Estimates, from a fitted model

# ML-estimated mean atomic volume [Å³/atom]; ML-estimated Young modulus [gigapascals]; ML-estimated Knoop hardness [GPa]; ML-estimated incompressibility [GPa]
CuSc$_{2}$B$_{2}$O$_{7}$, 10.0, 196, 11.3, 165
KGaH$_{8}$P$_{4}$, 16.0, 19.8, 2.21, 11.8
Zr$_{7}$TeOF$_{4}$ (Pna2$_{1}$), 16.6, 140, 7.1, 121
CaMg2BSe3F3, 19.3, 52, 3.24, 43.2
NbTeGaO$_{3}$, 18.1, 78, 6.4, 57
CsCa$_{0.99}$Tm$_{0.01}$Br$_{3}$, 37, 23.0, 0.416, 17.4
SrAl$_{1.9}$Y$_{0.1}$SiO$_{3}$Li$_{2}$, 13.7, 132, 6.4, 82
NdCd2, 25, 69, 1.71, 55
Cs$_{4}$K$_{2}$Co$_{2}$O$_{5}$, 23, 29.5, 1.90, 33.5
NbFeGe$_{0.1}$Si$_{0.9}$, 13.7, 291, 12.3, 201
RbMnH$_{4}$Br$_{3}$O$_{2}$, 18.7, 21.1, 0.74, 16.8
MgGdZn$_{2}$, 20, 84, 2.69, 62
Fe$_{2}$MoC$_{3}$, 9.2, 359, 17.4, 274
ErFeO9W2, 12.2, 142, 6.4, 142
NaYHgS$_{3}$, 23, 53, 1.49, 43.9
NaSm$_{3}$F$_{10}$ (Fm-3m), 13.3, 98, 2.82, 82